Estimated by a model fitted to DFT

## Ta6S(001)/Nb2C(100) stack
ML-predicted r²SCAN+rVV10 results
ideal work of separation: 5.1 J/m²